ML estimates for possibly hypothetical materials (not first-principles results):

When Ti3S3N2 (space group Cmcm) is calculated with ML-r2SCAN, quasi-harmonic to first order, the mean linear thermal expansion at 300 K by r2SCAN is 9.8 10⁻⁶/K.
We ran ML-r2SCAN, quasi-harmonic to first order on Sr3P6O6N8 (space group P-3) and found that its mean linear thermal expansion at 300 K by r2SCAN is 9.1 10⁻⁶/K.
We ran ML-r2SCAN meta-GGA on NaCrRu2O8 (space group P3) and found that its mean linear thermal expansion at 300 K is 9.7 ppm/K.
When FeBeB2 (space group Amm2) is calculated with ML-r2SCAN meta-GGA, the mean linear thermal expansion at 300 K is 7.3 ppm/K.
We ran ML-r2SCAN+rVV10 on Bi3Te2Se2 (space group Cmmm) and found that its mean linear thermal expansion at 300 K is 18.8 ppm/K.
When In3FeO6 (space group P-1) is calculated with ML-r2SCAN meta-GGA, the mean linear thermal expansion at 300 K is 6.4 ppm/K.
We ran ML-r2SCAN meta-GGA on Fe3Co25B17 (space group C2/m) and found that its mean linear thermal expansion at 300 K is 8.6 ppm/K.
When Mg8SiGe7O24 (space group I41/a) is calculated with ML-r2SCAN, quasi-harmonic to first order, the mean linear thermal expansion at 300 K by r2SCAN is 7.7 10⁻⁶/K.
We ran ML-r2SCAN, quasi-harmonic to first order on MgZrSc8Pd29 (space group P63mc) and found that its mean linear thermal expansion at 300 K by r2SCAN is 12.0 10⁻⁶/K.
When CuYGa3O7 (space group Cmm2) is calculated with ML-r2SCAN, quasi-harmonic to first order, the mean linear thermal expansion at 300 K by r2SCAN is 5.9 10⁻⁶/K.
We ran ML-r2SCAN meta-GGA on Rb12Sc3GaSn3O18 (space group Cmc21) and found that its mean linear thermal expansion at 300 K is 15.0 ppm/K.
When WCoB2 (space group P63/mmc) is calculated with ML-r2SCAN meta-GGA, the mean linear thermal expansion at 300 K is 6.2 ppm/K.